These calculated values have been blurred a little, so none is exact.

Approximate HSE06 puts the binding energy (positive if they attract) (between neutral defects) for a vacancy of O next to a vacancy of Zr in HfZrO4 (Pc, an ordered alloy) (remark: the host may rearrange around v_O–v_Zr(0); v_Zr(0) can rearrange into a lower defect; the host may rearrange around v_Zr(0); v_Zr can rearrange into a lower defect) at about 6.09 eV.
In the approximate PBE0 description of a vacant oxygen site next to a vacant oxygen site in zircon-type ZrSiO4, the binding energy (positive if they attract) (v_O(-1) + v_O(-1) → v_O–v_O(-2)) is about 0.3 eV.
In the approximate r2SCAN with HSE06 band edges description of the Hf2Ga3/CdSe(0001) metal-semiconductor junction (remark: this method failed its lab check), the electron barrier is about -0.3 eV.
According to approximate HSE06 with spin–orbit coupling, the segregation energy from the bulk for P-doped a-Ti0.33(Si,Ge)0.67/Si0.5Ge0.5 contact sample 2 (dopant on Si site 1, plane 5, coordination: 2 Ge + 2 Si) equals about -0.29 eV.
For the Nb2CS2/1L ZrSe3 contact, the unrelaxed work of separation expected from approximate r2SCAN+rVV10 is 0.11 J/m².
Entry for Ca migration by the interstitial mechanism in InP (F-43m, zinc-blende, charge +2): approximate HSE06 migration barrier (in all three dimensions) = about 1.33 eV.
Modelling titanium interstitial migration in bulk 2H-tungsten diselenide (P6_3/mmc, singly positive, unpaired electrons: 3) with approximate r2SCAN, one finds that the migration barrier (within the (0 0 1) plane) is about 0.83 eV.
With the approximate HSE06 functional, the transition level below conduction band (+2/0) for Si on Sb's site next to a vacancy of Sb in zinc-blende GaSb (F-43m) (remark: Si_Sb–v_Sb can rearrange into a lower defect) works out to about 0.13 eV.
For the interface of AlxGa1−xSb (x = 0.8125) with GaSb grown on GaSb(110), the hole barrier from the first layer into the second at the approximate HSE06 with spin–orbit coupling level of theory is -0.5 eV.
Going by approximate HSE06 (VASP, unrelaxed, k points: 2), the shift of the electron barrier for P for Si in plane 2 (site 1, with 4 Si as neighbours) at a contact of amorphous Co0.50Si0.50 on Si, sample 2 should be about -0.5 eV.
Question: For Va(La)-mediated Si(La) diffusion in hexagonal lanthana (P-3m1, doubly negative) (remark: The lowest form's or the saddle's largest moves, in the smaller cell and then in HSE06, add up to over 0.8 Å, so HSE06's value is less sure), what is the top of the highest hop in which the guest moves in approximate r2SCAN? Answer: 1.81 eV.
What does approximate r2SCAN give for the migration barrier (in all three dimensions) of tantalum interstitial migration in gallium(III) phosphide (doubly positive, unpaired electrons: 3) (remark: If the spin changes on the way, to 1 unpaired electrons, the barrier in r2SCAN could be as low as 1.89 eV; If the spin changes on the way, to 1 unpaired electrons, the barrier in HSE06 could be as low as 2.06 eV)? 2.10 eV.
Within the approximate r2SCAN approximation, the transition level above valence band (-1/-2) for Be on C's site next to a vacancy of C in C (Fd-3m) takes the value 2.65 eV.
If approximate r2SCAN is used for Te in place of Ge or Si at the interface of Si0.75Ge0.25 on Si(110) (0.6×10¹⁴ per cm²) (remark: the alloy is an ordered stand-in), the resulting segregation energy (from the interior of Si) is about 0.0 eV.
The table lists the approximate r2SCAN+rVV10 work of separation for Hf2Te(100) [C2/m] on a Pr2O2Te(103) [I4/mmm] substrate (remark: this method failed a lab check: work of separation) as 0.87 J/m².
